Approximate values from a learned model for materials that may not exist (not first-principles results).

Calculations on Li4SrAs2 [R-3m, rhombohedral] with ML-r2SCAN shifted to the HSE06 gap yield a refractive index at 589 nm (along c) of 3.27.